Estimates from a network trained on simulations for real and hypothetical materials (not simulated directly):

CoSn2 on Si(110); ML-r2SCAN with HSE06 band edges (remark: this method failed a lab check); Schottky barrier Φ_n 0.59 eV
BL AuTe₂Br; ML-r2SCAN+rVV10 (remark: this method failed a lab check); separation energy per unit area 0.319 J/m^2
Fe₃Ni₃Pd₅Pt [I4₁/a]; ML-r2SCAN meta-GGA; plasma frequency 4.91 eV
IrSbS [P2₁3]; ML-r2SCAN+rVV10; bulk modulus B 160 GPa
amorphous Ni62Zr25Mo8W5; ML-r2SCAN meta-GGA (remark: a learned potential made the glass); volumetric mass density 9.01 g/cm³
SrCaSc₂O₅ [Im-3m]; ML-r2SCANh; ε(0) 32.5
β-Al₀.₂₅In₀.₅Ga₁.₂₅O₃/β-In₀.₅Ga₁.₅O₃ heterojunction on a (−201) β-Al₀.₂₅Ga₁.₇₅O₃ substrate; an ML model of a dielectric-dependent hybrid + spin-orbit coupling (remark: this method failed a lab check); conduction band lineup (β-In₀.₅Ga₁.₅O₃ measured from β-Al₀.₂₅In₀.₅Ga₁.₂₅O₃) -0.13 eV
SrCaGe₂N₄ [Pna2₁]; ML-r2SCAN+rVV10, quasi-harmonic to first order; average linear CTE at 300 K (r2SCAN) 6.9 ppm/K
AlVGaPO8 [Pbcn], (110) surface; ML-r2SCAN+rVV10; IP 8.13 eV
Mg₂BeSe₃ [Cc], beryllium vacancy defect (Vac_Be), in the growth environment that most promotes this defect; ML-r2SCAN+rVV10 with HSE06 band edges (remark: further charges may be stable); E_form (E_F at midgap) 1.16 eV
PtGeSe [Pca2₁], fluorine-for-selenium substitution (F_Se); ML-HSE06 hybrid DFT (remark: further charges may be stable); E(1+/0) - E_VBM 0.80 eV
MgCr₂Se₄ [Cm], nitrogen-for-selenium substitution (N_Se); ML-r2SCAN+rVV10 with HSE06 band edges (remark: further charges may be stable); E(0/1-) - E_VBM 0.13 eV
RhTe₂ [P-3m1], (0001) slab; ML-r2SCAN meta-GGA; work function 5.12 eV
orthorhombic BiCuS₂ (001) with a tetragonal Cu₂WS₄ (001) overlayer; ML-r2SCAN+rVV10 with HSE06 band edges; valence band lineup (Cu₂WS₄ measured from BiCuS₂) -0.47 eV
Na₃TaS₄ [I-43m], interstitial sulfur diffusion, path: the easiest; ML-r2SCAN+rVV10 on a learned potential's paths; migration energy 0.48 eV
MgPd₆Si₄ [P-6m2]; ML-r2SCAN meta-GGA; heat of formation -0.61 eV per atom
Mo3Co on amorphous HfO2; ML-r2SCAN meta-GGA (remark: a learned potential made the glass); unrelaxed work of separation 2.74 J/m^2
Y₆PdSe₂S₃ [C2/m]; ML-r2SCAN meta-GGA; plasma frequency 2.59 eV
tetragonal AgGaSe₂ (110) with a cubic SnTe (110) overlayer; ML-r2SCAN+rVV10 with HSE06 band edges; valence band lineup (SnTe measured from AgGaSe₂) 1.07 eV
YGaO3 [Cmcm], (110) surface, from the bulk band edges; ML-HSE06 hybrid DFT; IP 7.05 eV
cubic TlBr (110) with a cubic AlP (110) overlayer; ML-r2SCAN+rVV10 with HSE06 band edges; valence band lineup (AlP measured from TlBr) 0.83 eV
La₃HfTi₈Al₄ [P-1]; ML-r2SCAN meta-GGA; bulk modulus B 76 GPa
Zn₂Si₂AsP₃ [C2], gallium-for-silicon substitution (Ga_Si), in the growth environment that most promotes this defect; ML-r2SCAN with HSE06 band edges (remark: further charges may be stable); E_form (E_F at midgap) 0.08 eV
ZnCN₂ [I-42d]; ML-r2SCAN, quasi-harmonic to first order; average linear CTE at 300 K (r2SCAN) 2.0 ppm/K